Surrogate-model predictions

Calculations on orthorhombic Ba₂ZnBi₂ (010) with a cubic NbC (100) overlayer with ML-r2SCAN+rVV10 (remark: this method failed a lab check: work of separation) yield a work per unit area to separate the interface into two free surfaces of 0.87 J m-2.

With ML-r2SCAN+rVV10, we obtain for orthorhombic ThSe₂ (100) with a trigonal Te (10-10) overlayer a work per unit area to separate the interface into two free surfaces of 0.21 J m-2.

Calculations on monoclinic CoGe (001) with a hexagonal WC (10-11) overlayer with ML-r2SCAN+rVV10 yield a work per unit area to separate the interface into two free surfaces of 4.07 J m-2.

With ML-r2SCAN+rVV10, we obtain for Fm-3m YSe(100) on P42/mnm IrO2(110) a work per unit area to separate the interface into two free surfaces of 3.48 J m-2.

With ML-r2SCAN+rVV10, we obtain for orthorhombic InS (010) with an orthorhombic FeAl₃Si₂ (100) overlayer (remark: this method failed a lab check: work of separation) a work per unit area to separate the interface into two free surfaces of 1.3 J m-2.

With ML-r2SCAN+rVV10, we obtain for wurtz-stannite Cu₂HgSiS₄ (110) with an orthorhombic AlGaN₂ (110) [wurtzite (10-10)] overlayer a work per unit area to separate the interface into two free surfaces of 0.88 J m-2.

With ML-r2SCAN+rVV10, we obtain for Fm-3m Yb(110) on I-42d CuAlTe2(110) (remark: this method failed a lab check: work of separation) a work per unit area to separate the interface into two free surfaces of 1.59 J m-2.

With ML-r2SCAN+rVV10, we obtain for rhombohedral KDyS₂ (0001) with a Mn5Si3-type Y₅Si₃ (0001) overlayer (remark: this method failed a lab check: work of separation) a work per unit area to separate the interface into two free surfaces of 1.16 J m-2.

Calculations on P4/mmm Ba2Nb5O9(001) on R-3m B13C2(01-15) with ML-r2SCAN+rVV10 yield a work per unit area to separate the interface into two free surfaces of 1.62 J m-2.

Calculations on half-Heusler YNiSb (110) with a tetragonal MgF₂ (110) overlayer with ML-r2SCAN+rVV10 yield a work per unit area to separate the interface into two free surfaces of 1.18 J m-2.

Calculations on Mg (0001) on a Zr-terminated SrZrO₃ (101) substrate with ML-r2SCAN+rVV10 (remark: this method failed a lab check: a work of adhesion's change between two substrates) yield a reversible work per unit area to separate the interface into two free surfaces of 0.91 J m-2.

With ML-r2SCAN+rVV10, we obtain for rhombohedral NiS (11-20) with a face-centered cubic Ni (100) overlayer a work per unit area to separate the interface into two free surfaces of 3.06 J m-2.